Estimates for ideal, clean interfaces

| Crystal | Theory | Ideal work of separation [J/m²] |
|---|---|---|
| CrN(100)/PbTe(100) stack | ML-r²SCAN+rVV10 | 0.68 |
| P-3m1 CaZn2P2(0001) on P-421m BaS3(101) | ML-r²SCAN+rVV10 | 0.51 |